Estimates only: a machine-learned model predicted what each named method would give, and no value below is a calculation or measurement. Some random noise has been added.

ML-predicted DFT (r2SCAN) predicts the interfacial segregation energy for an interface between Mo (bcc) and Si (110) containing the C_i defect (remark: an idealized interface) to be -2.39 eV.
Estimated interfacial segregation energy (energy at the preferred interface site, taking the semiconductor interior as zero) for the NiSi/SiGe (001) interface with an extra Ru atom between lattice sites (remark: an idealized interface) (ML-predicted DFT (r2SCAN)): -2.2 eV.
Q: What is the ML-predicted DFT (r2SCAN) interface segregation energy (referenced to the dopant inside the semiconductor, negative if the best interface site attracts it) for interstitial Co at the interface between Mo3Ge (A15) and Si (111) (remark: an idealized interface)? A: -2.11 eV.
Our ML-predicted DFT (r2SCAN) estimate of the best-site segregation energy for one P atom in place of a host Si atom at an interface site in the Ni3Ge/SiGe (001) stack (remark: an idealized interface) is -0.91 eV.
With the ML-predicted DFT (r2SCAN) functional, the segregation energy for In on the Si sublattice placed at the V5Si3-on-SiGe (001) interface (remark: an idealized interface) works out to -0.3 eV.
The short answer is that the ML-predicted DFT (r2SCAN) interface segregation energy (lowest-energy interface site minus semiconductor bulk site) for one Bi atom in place of a host Si atom at the interface of SiGe (001) with an overlayer of Pd3Pb (remark: an idealized interface) is about -1.7 eV.
If you need the solute segregation energy (energy with the dopant at its preferred interface site less that with it in the semiconductor) for the H interstitial placed at the Sb-on-Si (001) interface (remark: an idealized interface), ML-predicted DFT (r2SCAN) gives -0.6 eV.
Here the interfacial segregation energy (energy at the preferred interface site, taking the semiconductor interior as zero) for the La2Ni3/Si (110) heterointerface hosting the B_i defect (remark: an idealized interface) is given by ML-predicted DFT (r2SCAN) as -3.67 eV.
The ML-predicted DFT (r2SCAN) segregation energy per dopant atom for the Ti/Si (110) interface with Sc at an interstitial site (remark: an idealized interface) is about -3.2 eV.
